Predictions of a model fitted to DFT for known or invented materials.

TcLa–SiO2 interface by ML-DFT (r2SCAN) (remark: a learned potential made the glass; this method failed a lab check) → Φm,eff 3.03 eV
crystalline Ni3Ir–HfO2 interface by ML-DFT (r2SCAN) (remark: a learned potential made the glass; this method failed a lab check) → Φm,eff 4.76 eV
NiSi3–HfO2 interface by ML-DFT (r2SCAN) (remark: a learned potential made the glass; this method failed a lab check) → Φm,eff 3.78 eV
MoV–HfO2 interface by ML-DFT (r2SCAN) (remark: a learned potential made the glass; this method failed a lab check) → Φm,eff 3.81 eV
Mo3Ag–ZrO2 interface by ML-DFT (r2SCAN) (remark: a learned potential made the glass; this method failed a lab check) → Φm,eff 3.98 eV
Co3Fe–Al2O3 interface by ML-DFT (r2SCAN) (remark: a learned potential made the glass; this method failed a lab check) → Φm,eff 4.43 eV
Cr3Zr–SiO2 interface by ML-DFT (r2SCAN) (remark: a learned potential made the glass; this method failed a lab check) → Φm,eff 3.73 eV
Hf3Sc on amorphous ZrO2 by ML-DFT (r2SCAN) (remark: a learned potential made the glass; this method failed a lab check) → Φm,eff 3.65 eV
Cd3Al on amorphous SiO2 by ML-DFT (r2SCAN) (remark: a learned potential made the glass; this method failed a lab check) → Φm,eff 3.85 eV
crystalline Zr3NbN4–ZrO2 interface, with 7 interfacial O atoms per nm² by ML-DFT (r2SCAN) (remark: a learned potential made the glass; this method failed a lab check) → Φm,eff 4.38 eV
AlZr–ZrO2 interface, with 7 interfacial O atoms per nm² by ML-DFT (r2SCAN) (remark: a learned potential made the glass; this method failed a lab check) → Φm,eff 3.63 eV
Nb3Sb–ZrO2 interface, with 7 interfacial O atoms per nm² by ML-DFT (r2SCAN) (remark: a learned potential made the glass; this method failed a lab check) → Φm,eff 4.24 eV
Pt3Cr–Al2O3 interface, with 4.5 interfacial O atoms per nm² by ML-DFT (r2SCAN) (remark: a learned potential made the glass; this method failed a lab check) → Φm,eff 5.87 eV
crystalline W3Nb–Al2O3 interface by ML-DFT (r2SCAN) (remark: a learned potential made the glass; this method failed a lab check) → Φm,eff 4.21 eV
Os3Lu on amorphous ZrO2 by ML-DFT (r2SCAN) (remark: a learned potential made the glass; this method failed a lab check) → Φm,eff 3.85 eV
crystalline Ba3Pb–Al2O3 interface by ML-DFT (r2SCAN) (remark: a learned potential made the glass; this method failed a lab check) → Φm,eff 3.16 eV
TaTc–ZrO2 interface, with 7 interfacial O atoms per nm² by ML-DFT (r2SCAN) (remark: a learned potential made the glass; this method failed a lab check) → Φm,eff 4.14 eV
Bi3Zr–SiO2 interface by ML-DFT (r2SCAN) (remark: a learned potential made the glass; this method failed a lab check) → Φm,eff 4.10 eV
largely disordered Al3Mg–ZrO2 interface by ML-DFT (r2SCAN) (remark: a learned potential made the glass; this method failed a lab check) → Φm,eff 3.55 eV
crystalline W3TaN4 on amorphous SiO2 by ML-DFT (r2SCAN) (remark: a learned potential made the glass; this method failed a lab check) → Φm,eff 4.95 eV
crystalline Hf3Ti–ZrO2 interface, with 7 interfacial O atoms per nm² by ML-DFT (r2SCAN) (remark: a learned potential made the glass; this method failed a lab check) → Φm,eff 3.50 eV
BePd–ZrO2 interface, with 4.5 interfacial O atoms per nm² by ML-DFT (r2SCAN) (remark: a learned potential made the glass; this method failed a lab check) → Φm,eff 4.20 eV
CuC–ZrO2 interface by ML-DFT (r2SCAN) (remark: a learned potential made the glass; this method failed a lab check) → Φm,eff 4.14 eV
Ta3Be–Al2O3 interface by ML-DFT (r2SCAN) (remark: a learned potential made the glass; this method failed a lab check) → Φm,eff 3.89 eV